Crystal	Method	Remark	Work of separation [J/m^2]
bilayer VS2Cl2	ML-r2SCAN+rVV10	this method failed a lab check	0.223
bilayer BiOI	ML-r2SCAN+rVV10	this method failed a lab check	0.270
bilayer VSbS₃	ML-r2SCAN+rVV10	this method failed a lab check	0.341
bilayer Ta2Te	ML-r2SCAN+rVV10	this method failed a lab check	0.524